Machine-learning estimates, not calculations

| crystal | method | remark | work per unit area to separate the interface into two free surfaces [J m-2] |
|---|---|---|---|
| α-Al(111)/cubic Fe(100) stack | ML-predicted r²SCAN+rVV10 | - | 4.3 |
| hexagonal Mg(0001)/TiO$_2$(101) [P4$_2$/mnm] stack | ML-predicted r²SCAN+rVV10 | this method failed a lab check: work of separation | 1.5 |
| tetragonal Y$_2$BiO$_2$(101)/orthorhombic Ni$_2$Ge(100) stack | ML-predicted r²SCAN+rVV10 | - | 1.6 |
| orthorhombic CaAg(010)/tetragonal Ti$_5$Te$_4$(110) stack | ML-predicted r²SCAN+rVV10 | - | 0.9 |